According to ML-r2SCAN, In2Ag9Mg (P4/mmm, no. 123) has a shear modulus of 24.4 GPa.

According to ML-r2SCAN with HSE06's shift, 27.5Y2O3·25.2B2O3·32.1MgO·15.3TiO2 glass (remark: a learned potential made the glass; this method failed a lab check) has an estimated Tauc gap of 4.54 eV.

According to ML-r2SCAN+rVV10, ScBC (P63/mmc) has an estimated band gap of 0.00 eV.

According to ML-r2SCAN with HSE06 band edges, the B_Si defect in ruthenium sesquisilicide (Pbcn, no. 60) (at the defect's most favorable μ limit) (remark: further charges may be stable) has a formation energy with Fermi level in mid gap of 1.07 eV.